Estimates, from a fitted model

# ML-estimated fundamental gap [eV]; ML-estimated bulk modulus [gigapascals]; ML-estimated Debye temperature [kelvin]
Se0.98Te0.02: 1.8, 14.7, 152
KEuAs: 0.73, 27.8, 194
Mg0.4Ba0.6Se: 3.1, 42.0, 218
K4La2Mo7Ir3O32: 1.7, 55, 285
Zn0.98Cd0.02Se: 2.6, 63, 274
Cs2As2PdSe6: 1.3, 15.6, 136
Sm0.4La1.6Se3: 1.5, 68, 234
Na2CsP (Fm-3m): 1.1, 22.4, 191
RbEr0.7Ho0.3O2: 5.4, 90, 347
SrV2P1.8As0.2O10: 2.2, 104, 550
CdS0.12Te0.88: 1.4, 43.8, 160
SrRe2H2O9 (P-1): 3.8, 32.3, 255
GaAs0.99N0.01: 1.3, 74, 343
Bi1.24Sb0.76O3: 2.8, 43.0, 238
La3RbGeSe7: 2.2, 42.9, 211
Cu2ZnSn0.3Si0.7S4: 2.3, 86, 340
CrAs2Se6 (R3): 0.8, 25.1, 178
Mg2AsN3: 4.0, 138, 660
HGeSbO5 (Pna21): 4.2, 82, 457
TmP0.6As0.4O4: 6.5, 155, 478
Tl3.98K0.02Si5O12: 4.2, 38.0, 275
NbCsS3: 1.3, 21.8, 184
Hf0.96Zr0.04MnF6: 6.0, 58, 318
Cs2Te0.9Se0.1I6: 1.5, 12.9, 104